For comparison, Pbam Au3Zn5 has an ML-estimated hardness of 1.47 GPa.
For comparison, Ga2.31Ho0.69NbO7 has an ML-estimated hardness of 12.3 GPa.